Source of all values: a machine-learned model estimating the named method's output, not calculations or measurements. Some random noise has been added.

Within ML-predicted r2SCAN, the work of separation for TiN(001) coated with Cu(111), with 2.8 atoms of boron per square nanometre at the boundary (remark: not checked against measurements) comes to 2.0 J/m².
The ML-predicted r²SCAN+rVV10 result for the relaxed film-substrate work of separation of a layer of Au(001) on a substrate of rutile-type GeO2(100) with aluminum at a dose of 7.9e14 cm^-2 sandwiched between them (remark: this method failed a lab check: a work of adhesion's change between two substrates) is 2.06 J/m².
Note on the Cr(110)/LaOBr(001) junction incorporating hydrogen at 0.31 monolayer coverage (remark: not checked against measurements): relaxed separation work (lower of the values for leaving the impurity on the film or on the substrate) with ML-predicted r2SCAN is about 0.2 J/m².
For W(110) on C-terminated W2C(110) with aluminum at 10.7 atoms per nm² where the two meet (remark: this method has passed no lab check, and failed one on pairs that react), the relaxed separation work at the ML-predicted r²SCAN+rVV10 level of theory is 3.06 J/m².
Result for the interface between Al(001) and TaSi2(0001) containing 8.1e14 hydrogen atoms per square centimetre (remark: this method has passed no lab check, and failed one on pairs that react), ML-predicted r²SCAN+rVV10 level, work of separation after relaxation: 1.9 J/m².
Property: relaxed adhesion energy (work per area to split the interface, minimized over which surface keeps the impurity); system: the Ta(110)/TiN(001) boundary decorated with fluorine at a coverage of 2/3 ML (remark: this method has passed no lab check, and failed one on pairs that react); ML-predicted r²SCAN+rVV10 value: about 1.0 J/m².
In ML-predicted r2SCAN, the relaxed separation work (lower of the values for leaving the impurity on the film or on the substrate) associated with Ni(111) deposited over 9.4e14 oxygen atoms per square centimetre on rock salt-type TaN(001) (remark: not checked against measurements) is 1.3 J/m².
Based on ML-predicted r2SCAN, the work of separation after relaxation for Pt(111) on La2O3(0001) with 7.5e14 boron atoms per square centimetre trapped beneath the film (remark: not checked against measurements) is estimated at 1.95 J/m².
The ML-predicted r²SCAN+rVV10 data give the relaxed film-substrate work of separation for an interface holding hydrogen impurities at 1.0e15 cm⁻² between CuPd(110) and YF3(001) (remark: this method failed a lab check: a work of adhesion's change between two substrates) as 0.6 J/m².
